Machine-learning estimates, not calculations

Pnma PdSi(011) on Pnma SrZnO2(001)
functional: ML-estimated r2SCAN+rVV10
remark: this method failed a lab check: work of separation
work of separation: 1.76 J m⁻²

Ta3B2(100) [P4/mbm]/YPd3(110) [Pm-3m] junction
functional: ML-estimated r2SCAN+rVV10
work of separation: 3.92 J m⁻²

LaCuO3(11-20) [R-3c]/YIr2(110) [Fd-3m] junction
functional: ML-estimated r2SCAN+rVV10
work of separation: 4.49 J m⁻²

interface between Hf(0001) and rutile-structured GeO2(101)
functional: ML-estimated r2SCAN+rVV10
remark: this method failed a lab check: a work of adhesion's change between two substrates
work of separation: 6.54 J m⁻²

interface between Nb(110) and SrMoO4(112)
functional: ML-estimated r2SCAN+rVV10
remark: this method failed a lab check: a work of adhesion's change between two substrates
work of separation: 1.7 J m⁻²

P4132 Ta3Al2C(100) on R-3 Mo3Te4(10-11)
functional: ML-estimated r2SCAN+rVV10
work of separation: 2.37 J m⁻²

TaS3(10-1) [P21/m]/GaSe(0001) [P63/mmc] junction
functional: ML-estimated r2SCAN+rVV10
remark: this method failed a lab check: work of separation
work of separation: 0.21 J m⁻²

Ca(111) [Fm-3m]/BiOCl(001) [P4/nmm] junction
functional: ML-estimated r2SCAN+rVV10
remark: this method failed a lab check: work of separation
work of separation: 0.78 J m⁻²

P21/m MoTe2(001) on F-43m GaSb(110)
functional: ML-estimated r2SCAN+rVV10
remark: this method failed a lab check: work of separation
work of separation: 0.21 J m⁻²

TaB2(10-11) [P6/mmm]/Sr(0001) [P63/mmc] junction
functional: ML-estimated r2SCAN+rVV10
work of separation: 1.9 J m⁻²

ThN(100) [Fm-3m]/NbN(10-11) [P-6m2] junction
functional: ML-estimated r2SCAN+rVV10
work of separation: 2.32 J m⁻²

Cu6Sn5(110) [C2/c]/Ca3VN3(001) [Cmcm] junction
functional: ML-estimated r2SCAN+rVV10
remark: this method failed a lab check: work of separation
work of separation: 1.55 J m⁻²

MgB2(10-10) [P6/mmm]/Nb(110) [Im-3m] junction
functional: ML-estimated r2SCAN+rVV10
work of separation: 5.42 J m⁻²

LiOH(001) [P4/nmm]/HfO2(001) [Pbca] junction
functional: ML-estimated r2SCAN+rVV10
work of separation: 0.42 J m⁻²

CuSe2(001) [Pnnm]/Fe(110) [Im-3m] junction
functional: ML-estimated r2SCAN+rVV10
work of separation: 2.68 J m⁻²

MnPt(101) [P4/mmm]/Sr3Ti2O7(001) [I4/mmm] junction
functional: ML-estimated r2SCAN+rVV10
remark: this method failed a lab check: work of separation
work of separation: 1.14 J m⁻²

Pm-3m ScAl3(100) on Pm-3m SrTiO3(110)
functional: ML-estimated r2SCAN+rVV10
remark: this method failed a lab check: work of separation
work of separation: 1.48 J m⁻²

HfN(100) [Fm-3m]/Ag2O(100) [Pn-3m] junction
functional: ML-estimated r2SCAN+rVV10
remark: this method failed a lab check: work of separation
work of separation: 3.69 J m⁻²

interface between CuAu(101) and baddeleyite-structured ZrO2(001)
functional: ML-estimated r2SCAN+rVV10
remark: this method failed a lab check: a work of adhesion's change between two substrates
work of separation: 1.05 J m⁻²

P-6m2 WC(11-20) on Fm-3m BaF2(111)
functional: ML-estimated r2SCAN+rVV10
remark: this method failed a lab check: work of separation
work of separation: 0.85 J m⁻²

TaSi2(10-11) [P6422]/ThCu2P2(0001) [P-3m1] junction
functional: ML-estimated r2SCAN+rVV10
remark: this method failed a lab check: work of separation
work of separation: 1.78 J m⁻²

Cmcm BaPd(111) on P6/mmm YB2(10-11)
functional: ML-estimated r2SCAN+rVV10
work of separation: 1.64 J m⁻²

ZrB12(110) [Fm-3m]/SrBi2O4(100) [C2/m] junction
functional: ML-estimated r2SCAN+rVV10
remark: this method failed a lab check: work of separation
work of separation: 0.97 J m⁻²

ScPt(111) [Pm-3m]/RuO2(101) [P42/mnm] junction
functional: ML-estimated r2SCAN+rVV10
work of separation: 4.04 J m⁻²

LaCuOS(001) [P4/nmm]/Mg2Sn(110) [Fm-3m] junction
functional: ML-estimated r2SCAN+rVV10
work of separation: 1.24 J m⁻²

Ti3O(0001) [P-31c]/TiGe2(001) [Fddd] junction
functional: ML-estimated r2SCAN+rVV10
work of separation: 4.43 J m⁻²

P63/mmc Mo2GaC(0001) on I41/amd Sn(110)
functional: ML-estimated r2SCAN+rVV10
work of separation: 3.19 J m⁻²

Hf3Al3C5(0001) [P63/mmc]/PaAs(100) [Fm-3m] junction
functional: ML-estimated r2SCAN+rVV10
work of separation: 2.03 J m⁻²

Pnma TiB(101) on I4/mmm Ba2PbO4(112)
functional: ML-estimated r2SCAN+rVV10
remark: this method failed a lab check: work of separation
work of separation: 4.4 J m⁻²

Ba4As2O(101) [I4/mmm]/BeSe(110) [F-43m] junction
functional: ML-estimated r2SCAN+rVV10
work of separation: 0.43 J m⁻²

TmTl(100) [Pm-3m]/CaO2(001) [I4/mmm] junction
functional: ML-estimated r2SCAN+rVV10
remark: this method failed a lab check: work of separation
work of separation: 6.7 J m⁻²

Zn(10-10) [P63/mmc]/Ca2Si(001) [Pnma] junction
functional: ML-estimated r2SCAN+rVV10
remark: this method failed a lab check: work of separation
work of separation: 1.42 J m⁻²